Machine-learning estimates, not calculations

ML-HSE predicts that the S–Zn complex (S_O–Zn_Si) in α-quartz silicon dioxide (space group P3221) has a binding energy (energy cost of separating the pair) for S_O^0 + Zn_Si^-2 -> (S_O-Zn_Si)^-2 of 0.81 eV. ML-predicted HSE gives the C–Fe complex (C_Y–Fe_Y) in cubic yttria (remark: shallow levels aren't counted) an ε(0/-2) − E_v of 4.17 eV. ML-HSE predicts that the As–vacancy complex (As_O–V_Al) in rhombohedral LAO (space group R-3c) has a binding energy (energy cost of separating the pair) for neutral pair from neutral constituents of 6.27 eV. estimated HSE gives the W–Li complex (W_Zr–Li_i) in ordered Hf0.5Zr0.5O2 (space group Pc) (ordered arrangement of the alloy atoms) a binding energy (energy cost of separating the pair) for W_Zr^-3 + Li_i^0 -> (W_Zr-Li_i)^-3 of 1.11 eV. ML-predicted r²SCAN gives interstitial Au diffusion in zinc(II) oxide (singly negative) a migration barrier of 1.04 eV. surrogate HSE gives the Mg–vacancy complex (Mg_Zr–V_Zr) in monoclinic zirconium dioxide (space group P21/c) a binding energy (energy cost of separating the pair) for Mg_Zr^-2 + V_Zr^-4 -> (Mg_Zr-V_Zr)^-6 of -1.08 eV. estimated HSE gives the Mg–Ni complex (Mg_Hf–Ni_Hf) in baddeleyite-type hafnia a binding energy (energy cost of separating the pair) for Fermi level at the host's own trapped hole's level of -0.09 eV. ML-predicted HSE gives the S–C complex (S_P–C_i) in indium(III) phosphide (remark: shallow levels aren't counted) an E_c − ε(+2/+1) of 1.28 eV.